A fitted model's guesses for known or invented materials.

ML-r2SCAN run on Ca2VO3 (P-3m1) (remark: without LO-TO splitting) finished: highest Γ-point phonon frequency = 518 cm^-1
ML-r2SCAN run on Ti8Hf21 (I4/m) (remark: without LO-TO splitting) finished: highest Γ-point phonon frequency = 208 cm^-1
ML-r2SCAN run on Nb6Sr3F20 (P-3m1) (remark: without LO-TO splitting) finished: highest Γ-point phonon frequency = 589 cm^-1
ML-r²SCAN+rVV10 run on ZnSrSb2 (Pnma) (remark: without LO-TO splitting) finished: highest Γ-point phonon frequency = 196 cm^-1
ML-r²SCAN+U run on TaMg4SrO7 (P-3) (remark: without LO-TO splitting) finished: highest Γ-point phonon frequency = 719 cm^-1
ML-r2SCAN run on NbLa2KO6 (R-3) (remark: without LO-TO splitting) finished: highest Γ-point phonon frequency = 716 cm^-1
ML-r2SCAN run on Sc2Al2BaO7 (P42/mnm) (remark: without LO-TO splitting) finished: highest Γ-point phonon frequency = 864 cm^-1
ML-HSE06 run on Ru3GeO8 (P2) (remark: without LO-TO splitting) finished: highest Γ-point phonon frequency = 771 cm^-1
ML-r²SCAN+U run on PtGa4MnO10 (C2/c) (remark: without LO-TO splitting) finished: highest Γ-point phonon frequency = 786 cm^-1
ML-r²SCAN+rVV10 run on NpCoTlS3 (Cmcm) (remark: without LO-TO splitting) finished: highest Γ-point phonon frequency = 331 cm^-1
ML-r²SCAN+rVV10 run on CaY2HfSe6 (C2) (remark: without LO-TO splitting) finished: highest Γ-point phonon frequency = 232 cm^-1
ML-r²SCAN+U run on InTbSiO5 (Pbca) (remark: without LO-TO splitting) finished: highest Γ-point phonon frequency = 1011 cm^-1